Surrogate-model predictions

crystal & space group & system & functional & result \\
\hline
HfZrO$_4$ & Pc & calcium-boron pair ($\mathrm{Ca_{Zr}}$–$\mathrm{B_{Zr}}$), ordered alloy structure & ML-predicted HSE06 & binding energy (positive if they attract) (Fermi level at mid-gap) 0.2 eV \\
ZB GaAs & - & lithium-potassium pair ($\mathrm{Li_{i}}$–$\mathrm{K_{Ga}}$) & estimated HSE06 & binding energy (positive if they attract) (K_Ga(-1) + Li_i(+1) → K_Ga–Li_i(0)) 0.62 eV \\
2H-WSe$_2$ & - & copper-rhenium pair ($\mathrm{Cu_{i}}$–$\mathrm{Re_{W}}$) & surrogate HSE06 & binding energy (positive if they attract) (Re_W(+1) + Cu_i(+1) → Re_W–Cu_i(+2)) -0.39 eV \\
quartz (SiO$_2$) & P3$_2$21 & oxygen-carbon pair ($\mathrm{O_{i}}$–$\mathrm{C_{O}}$) & ML-HSE06 & binding energy (positive if they attract) (C_O(0) + O_i(-1) → C_O–O_i(-1)) 3.53 eV \\
zinc blende SiGe & F$\bar{4}$3m & carbon-arsenic pair ($\mathrm{C_{Si}}$–$\mathrm{As_{Ge}}$), ordered alloy structure & surrogate HSE06 & binding energy (positive if they attract) (between neutral defects) 0.06 eV \\
c-BN & - & manganese-sulfur pair ($\mathrm{Mn_{i}}$–$\mathrm{S_{N}}$) & surrogate HSE06 & binding energy (positive if they attract) (S_N(+1) + Mn_i(-1) → S_N–Mn_i(0)) 1.3 eV \\
alpha-Al2O3 & R-3c & Hf on Al's site next to interstitial K & surrogate HSE06 & binding energy (positive if they attract) (Fermi level at the valence band's top) -0.24 eV \\
β-Ga$_2$O$_3$ & C2/m & strontium-magnesium pair ($\mathrm{Sr_{Ga}}$–$\mathrm{Mg_{Ga}}$) & ML-predicted HSE06 & binding energy (positive if they attract) (Mg_Ga(0) + Sr_Ga(+1) → Mg_Ga–Sr_Ga(+1)) 0.76 eV \\
zinc blende GaSb & F$\bar{4}$3m & manganese-tellurium pair ($\mathrm{Mn_{i}}$–$\mathrm{Te_{Sb}}$) & ML-estimated HSE06 & binding energy (positive if they attract) (Te_Sb(+1) + Mn_i(0) + e⁻ → Te_Sb–Mn_i(0)) 0.23 eV \\
monoclinic HfO$_2$ & P2$_1$/c & copper-titanium pair ($\mathrm{Cu_{i}}$–$\mathrm{Ti_{Hf}}$) & ML-HSE06 & binding energy (positive if they attract) (Ti_Hf(0) + Cu_i(+1) → Ti_Hf–Cu_i(+1)) 0.41 eV \\
wurtzite AlN & - & zirconium-phosphorus pair ($\mathrm{Zr_{Al}}$–$\mathrm{P_{Al}}$) & estimated HSE06 & binding energy (positive if they attract) (P_Al(-2) + Zr_Al(-1) → P_Al–Zr_Al(-3)) 1.51 eV \\
diamond cubic Si & Fd-3m & As on Si's site next to Mg on Si's site & ML-estimated HSE06 & binding energy (positive if they attract) (between neutral defects) 1.91 eV \\
Ge-I & - & manganese-boron pair ($\mathrm{Mn_{i}}$–$\mathrm{B_{Ge}}$) & estimated HSE06 & binding energy (positive if they attract) (B_Ge(-1) + Mn_i(+1) → B_Ge–Mn_i(0)) 0.49 eV \\
bixbyite In$_2$O$_3$ & - & molybdenum-arsenic pair ($\mathrm{Mo_{In}}$–$\mathrm{As_{In}}$) & ML-predicted HSE06 & binding energy (positive if they attract) (between neutral defects) 0.43 eV \\
4H-SiC & - & carbon-arsenic pair ($\mathrm{C_{Si}}$–$\mathrm{As_{C}}$) & ML-HSE06 & binding energy (positive if they attract) (between neutral defects) 1.37 eV \\
wurtzite BeO & P6$_3$mc & zinc-boron pair ($\mathrm{Zn_{Be}}$–$\mathrm{B_{Be}}$) & surrogate HSE06 & binding energy (positive if they attract) (B_Be(-4) + Zn_Be(0) → B_Be–Zn_Be(-4)) 0.63 eV \\
2H-MoS$_2$ & P6$_3$/mmc & beryllium-calcium pair ($\mathrm{Be_{i}}$–$\mathrm{Ca_{Mo}}$) & ML-predicted HSE06 & binding energy (positive if they attract) (Fermi level at mid-gap) 2.15 eV \\
wurtzite GaN & P6$_3$mc & nickel-arsenic pair ($\mathrm{Ni_{i}}$–$\mathrm{As_{N}}$) & ML-predicted HSE06 & binding energy (positive if they attract) (Fermi level at mid-gap) 0.31 eV \\
HfSiO4 & I41/amd & As on O's site next to a vacancy of Hf & surrogate HSE06 & binding energy (positive if they attract) (As_O(+1) + v_Hf(-4) → As_O–v_Hf(-3)) 3.53 eV \\
tetragonal rutile SnO$_2$ & - & beryllium-aluminum pair ($\mathrm{Be_{Sn}}$–$\mathrm{Al_{Sn}}$) & estimated HSE06 & binding energy (positive if they attract) (between neutral defects) 1.06 eV \\
hexagonal La$_2$O$_3$ & P$\bar{3}$m1 & scandium-bromine pair ($\mathrm{Sc_{La}}$–$\mathrm{Br_{O}}$) & ML-estimated HSE06 & binding energy (positive if they attract) (Br_O(-1) + Sc_La(0) → Br_O–Sc_La(-1)) 0.78 eV \\
tetragonal SrTiO$_3$ & I4/mcm & gallium-aluminum pair ($\mathrm{Ga_{Ti}}$–$\mathrm{Al_{Ti}}$) & estimated HSE06 & binding energy (positive if they attract) (Al_Ti(0) + Ga_Ti(+1) → Al_Ti–Ga_Ti(+1)) 0.64 eV \\
m-ZrO$_2$ & - & hydrogen-tungsten pair ($\mathrm{H_{i}}$–$\mathrm{W_{Zr}}$) & ML-predicted HSE06 & binding energy (positive if they attract) (between neutral defects) 1.61 eV \\
zinc blende CdTe & - & aluminum-silver pair ($\mathrm{Al_{Cd}}$–$\mathrm{Ag_{Cd}}$) & estimated HSE06 & binding energy (positive if they attract) (between neutral defects) 1.69 eV \\